Estimates, from a fitted model

For each compound: ML-estimated mean atomic volume [Å³]; ML-estimated Young's modulus [gigapascals]; ML-estimated bulk modulus [GPa]; ML-estimated T_m [kelvins]
KFeCF6 = 14.2, 36.0, 32, 684
GaCuPO5 = 12.0, 106, 80, 1408
LiCoSO4F = 11.1, 84, 60, 1008
Nd2Se2O7 = 14.3, 99, 90, 1390
Cs3SmC2Cl12 = 31, 12.8, 12, 608
GdNiGa (P-62m) = 18.3, 96, 90, 1375
TaCuS4 = 19.3, 71, 52, 1200
EuHf4ScAs7 = 21, 144, 100, 1988
FeH4(BrO)2 = 13.8, 32.5, 23, 551
Er7O2I12N = 32, 36.5, 27, 1190
Er5Zr3Ni16Sb12 (P-62m) = 17.4, 140, 120, 1554
Y6TeO12 = 13.5, 205, 160, 2490
tantalum monosulfide (TaS) (C2/m, no. 12) = 15.9, 227, 180, 2180
HoCoAsO = 15.3, 143, 120, 1816
In6ReO12 (R-3, no. 148) = 12.1, 173, 180, 1735
La3Fe5O12 = 12.9, 155, 140, 1795
PrYS3 = 23, 89, 78, 1887
K2Sm2SO4F6 = 14.6, 64, 60, 1194
KSm3H10 = 12.3, 79, 46, 1189
ReFe2 = 12.3, 343, 260, 1992
TbRuSb = 21, 133, 120, 1943
CsK2SmP2O8 = 15.8, 68, 51, 1500
CuNi2P2H4O10 (C2/m, no. 12) = 9.5, 105, 74, 1065
Mg3Ir2Si3 = 15.7, 187, 130, 1701